## a-Sb₃₂S₂₄Ge₂₂Te₂₂
ML-r2SCAN+rVV10 results
remark: a learned potential made the glass
modulus of elasticity in tension: 26.1 GPa

## amorphous Nb₂O₅-doped Ta₂O₅ (20 mol% Nb₂O₅)
ML-r2SCAN+rVV10 results
remark: a learned potential made the glass
modulus of elasticity in tension: 86 GPa

## Fe₅₈P₂₂Si₁₃Co₇ metallic glass
ML-DFT (r2SCAN) results
remark: a learned potential made the glass; the modulus is about 15% above a fully relaxed glass's
modulus of elasticity in tension: 160 GPa

## amorphous Sn49Si30Al21 oxide
ML-r2SCAN+rVV10 results
remark: a learned potential made the glass
modulus of elasticity in tension: 104 GPa

## amorphous Na30As7Se63
ML-r2SCAN+rVV10 results
remark: a learned potential made the glass
modulus of elasticity in tension: 19.1 GPa

## a-Se₄₆Ga₃₁S₁₄Si₉
ML-r2SCAN+rVV10 results
remark: a learned potential made the glass
modulus of elasticity in tension: 32.9 GPa

## a-Al₀.₃₉Hf₀.₃₃Zr₀.₂₈O₀.₈₃N₀.₆₅
ML-r2SCAN+rVV10 results
remark: a learned potential made the glass
modulus of elasticity in tension: 160 GPa

## a-As₅₃Te₃₈Ga₉
ML-r2SCAN+rVV10 results
remark: a learned potential made the glass
modulus of elasticity in tension: 23.9 GPa